All values below are estimates from a machine-learned model of what the named method would give, not calculations or measurements. Some random noise has been added.

For a system consisting of substitutional S on the Ge site in the interfacial region of Al₂Si₂O₇/Ge(100) (remark: an idealized interface; a learned potential made the glass), the ML-predicted r²SCAN segregation energy is -2.6 eV.
The ML-predicted r²SCAN result for the segregation energy per atom (most stable interface position minus a position inside the semiconductor) of substitutional B on the Ge site at the interface between Ni₃Ge and Ge(100) (remark: an idealized interface) is -1.35 eV.
Turning to the Al-on-Si substitution at the boundary between Si(110) and a film of Pd (remark: an idealized interface), the ML-predicted r²SCAN solute segregation energy (energy with the dopant at its preferred interface site less that with it in the semiconductor) amounts to -1.4 eV.
Our ML-predicted r²SCAN estimate of the interface segregation energy (lowest-energy interface site minus semiconductor bulk site) for an extra Mn atom between lattice sites sitting between the La₅Si₃ film and the Si(100) surface (remark: an idealized interface) is -1.81 eV.
[ML-predicted r²SCAN] The segregation energy (dopant energy at the best interface site minus that inside the semiconductor) for an extra vanadium atom between lattice sites at the interface of EuSi₂ on Si(100) (remark: an idealized interface) is about -3.0 eV.
Question: For the Mn interstitial at the interface of Ti₂AlN on Si(100) (remark: an idealized interface), what is the interfacial segregation energy in ML-predicted r²SCAN? Answer: -3.24 eV.
The ML-predicted r²SCAN best-site segregation energy for the Li_i defect in the interfacial region of PtSi (MnP type)/Ge(110) (remark: an idealized interface) is -1.0 eV.
The ML-predicted r²SCAN data give the bulk-to-interface transfer energy (dopant energy at the best interface site minus that in the semiconductor) for interstitial Zr placed at the PdCoO₂ (delafossite)-on-Si(111) interface (remark: an idealized interface) as -3.3 eV.
[ML-predicted r²SCAN] The segregation energy (final minus initial energy as the dopant leaves the semiconductor interior for the best interface site) for As substituting for Si at the interface that Si(111) forms with TiAl₃ (D022) (remark: an idealized interface) is -0.95 eV.
The value we adopt for the ML-predicted r²SCAN dopant segregation energy (positive if the dopant prefers the semiconductor interior to every interface site) of Mg substituting for Si at the interface between NiSi₂ and SiGe(100) (remark: an idealized interface) is -3.00 eV.
Using ML-predicted r²SCAN, we find that the interfacial segregation energy (energy at the preferred interface site, taking the semiconductor interior as zero) for the Ru (hcp)/SiGe(100) heterointerface hosting an interstitial Hf atom (remark: an idealized interface) is -3.7 eV.
With ML-predicted r²SCAN, the best-site segregation energy for a single B atom replacing Si sitting between the Zr₀.₉Al₀.₁O₁.₉₅ film and the Si(100) surface (remark: an idealized interface; a learned potential made the glass) is -0.3 eV.
Using ML-predicted r²SCAN, we find that the segregation energy (dopant energy at the best interface site minus that inside the semiconductor) for the Mn interstitial at the interface that Si(111) forms with IrO₂ (rutile type) (remark: an idealized interface) is -2.4 eV.
Turning to an interstitial Ti atom at the buried interface of TiPt₃-covered Si(111) (remark: an idealized interface), the ML-predicted r²SCAN segregation energy per atom (most stable interface position minus a position inside the semiconductor) amounts to about -1.9 eV.
The table lists the ML-predicted r²SCAN minimum segregation energy (interface minus semiconductor interior, at the most favourable site) for the Ga-on-Si substitution at the interface that Si(110) forms with ScGe (CrB type) (remark: an idealized interface) as about -0.71 eV.
